Approximate values from a learned model for materials that may not exist (not first-principles results):

We ran ML-r2SCAN+U on NaFeF4 (sodium tetrafluoroferrate) [P2_1/c] and found that its electron density of states mass is 34 m_e.